Note: every value here is a machine-learned estimate of the named method's result; none was calculated or measured. Some random noise has been added.

Surrogate HSE | the complex formed by S at an interstitial site and Ti at an interstitial site (S$_{i}$–Ti$_{i}$) in α-germanium | binding energy (positive if they attract) (between neutral defects) | 1.1 eV
With the surrogate r2SCAN+rVV10 functional, the relaxed separation work for Bi (0001) on Ta-terminated Ta2AlC (0001) with a sheet density of 2.5e14 H atoms per cm² between them (remark: this method has passed no lab check, and failed one on pairs that react) works out to 1.7 J/m2.
In the case of Ga on Ge's site next to interstitial Mn in zinc-blende SiGe (F-43m, an ordered alloy), the pair binding energy (neutral pair from neutral constituents, positive = bound) from surrogate HSE is about 0.8 eV.
Note that the surrogate HSE total binding energy (energy released on assembling the neutral cluster from isolated neutral defects) for the BeZnV complex in Ge is 2.1 eV.
Result for the interface between Os (0001) and Nb2O5 (110) containing 1.1e15 H atoms per square centimetre (remark: this method failed a lab check: a work of adhesion's change between two substrates), surrogate r2SCAN+rVV10 level, work of separation: 1.4 J/m2.
The surrogate r²SCAN number for the dopant segregation energy (best interface site relative to the semiconductor interior, negative if the interface is preferred) of the Nb_i defect located at the Si (110)/WNi4 boundary (remark: an idealized interface) is -1.7 eV.
According to surrogate HSE, the Eb (energy released on pairing) for neutral pair from neutral constituents for the complex formed by substitutional oxygen and substitutional zinc in diamond-cubic Ge equals 1.70 eV.
The surrogate r²SCAN result for the relaxed work of adhesion of an overlayer of Al (111) on β-silicon nitride-type Si3N4 (10-10) with a sheet density of 1.1e15 B atoms per cm² at the buried interface (remark: not checked against measurements) is about 1.43 J/m2.
Density functional theory with surrogate r²SCAN puts the segregation energy per dopant atom for an extra Zn atom between lattice sites at the interface of Si (001) with an overlayer of ScB2 (remark: an idealized interface) at -2.2 eV.
The capture energy (drop in energy on adding one neutral interstitial to the neutral cluster) obtained with surrogate HSE for the S3V complex in diamond-cubic Ge (Fd-3m) with one Li atom in an interstitial position attached is about 2.07 eV.
